Surrogate-model predictions

The complex formed by a hydrogen interstitial defect and a substitutional iron impurity at the hafnium site in hafnium zirconium oxide HfZrO4 [Pc] (an ordered alloy) was studied in ML-estimated HSE (remark: shallow levels aren't counted), where its (−4/−5) transition level above the valence band equals 5.48 eV. Within ML-predicted HSE, the complex formed by a substitutional sulfur impurity at the oxygen site and a substitutional carbon impurity at the gallium site in monoclinic Ga2O3 (remark: shallow levels aren't counted) is found to have a (+5/+3) transition level above the valence band of 1.14 eV. The complex formed by a substitutional phosphorus impurity at the nitrogen site and a substitutional manganese impurity at the gallium site in wurtzite GaN [P63mc] was studied in estimated HSE (remark: shallow levels aren't counted), where its (+2/+1) double donor level above the valence band equals 0.47 eV. Fe on Al's site next to interstitial Li in α-Al2O3 [R-3c] was studied in ML-estimated HSE (remark: shallow levels aren't counted), where its (+1/0) donor level above the valence band equals 3.53 eV. The complex formed by a substitutional lanthanum impurity at the germanium site and a substitutional carbon impurity at the oxygen site in rutile GeO2 was studied in ML-HSE (remark: shallow levels aren't counted), where its (+3/+1) transition level above the valence band equals 1.86 eV. Within ML-estimated HSE, the complex formed by a substitutional molybdenum impurity at the aluminum site and a substitutional iron impurity at the aluminum site in w-AlN (remark: shallow levels aren't counted) is found to have a (0/−1) acceptor level above the valence band of 3.76 eV. Fe on Hf's site next to In on Hf's site in monoclinic HfO2 [P21/c] was studied in ML-estimated HSE (remark: shallow levels aren't counted), where its (−1/−2) double acceptor level above the valence band equals 1.43 eV. Within estimated HSE, the complex formed by a hydrogen interstitial defect and a substitutional phosphorus impurity at the oxygen site in quartz (SiO2) [P3221] (remark: shallow levels aren't counted) is found to have a (0/−2) transition level above the valence band of 6.99 eV.